Surrogate-model predictions

estimated DFT-HSE06 run on monoclinic HfO2 (P21/c), C on Hf's site next to Lu on Hf's site (remark: shallow levels aren't counted) finished: transition level above valence band (+2/+1) = 0.54 eV
estimated DFT-HSE06 run on 4H-SiC, substitutional Pt impurity at the Si site neighboring a substitutional Be impurity at the Si site finished: binding energy (positive if they attract) (Fermi level at mid-gap) = 0.17 eV